{"compound": "Al2P2Se6", "space_group": "R3", "method": "ML-r²SCAN+rVV10 shifted to the HSE06 gap", "absorption coefficient at 589 nm from direct transitions [per μm]": 2.3}